Estimated by a model fitted to DFT

Pm-3m TiTc(110) on I-42d CdSnAs2(110) / ML-r²SCAN+rVV10 (remark: this method failed a lab check: work of separation) / work of separation: 2.8 J/m²
TaS2(0001) [P63/mmc] grown on Dy2O2Te(101) [I4/mmm] / ML-r²SCAN+rVV10 (remark: this method failed a lab check: work of separation) / work of separation: 0.8 J/m²
NbRu(110) [P4/mmm] grown on Bi(01-15) [R-3m] / ML-r²SCAN+rVV10 / work of separation: 2.2 J/m²
Ti2O(10-10) [P-3m1] grown on YPO4(110) [I41/amd] / ML-r²SCAN+rVV10 (remark: this method failed a lab check: work of separation) / work of separation: 1.9 J/m²
FeAl3Si2(001) [Pbcn] grown on ZrCoBi(110) [F-43m] / ML-r²SCAN+rVV10 (remark: this method failed a lab check: work of separation) / work of separation: 2.6 J/m²
V3B2(100) [P4/mbm] grown on YZn(110) [Pm-3m] / ML-r²SCAN+rVV10 / work of separation: 3.4 J/m²
Fd-3m Bi2Ir2O7(111) on R-3m Bi2Te2S(0001) / ML-r²SCAN+rVV10 (remark: this method failed a lab check: work of separation) / work of separation: 0.7 J/m²
Au(001)/TiSi2(111) (C54 type) / ML-r²SCAN+rVV10 (remark: this method has passed no lab check, and failed one on pairs that react) / work of separation: 2.3 J/m²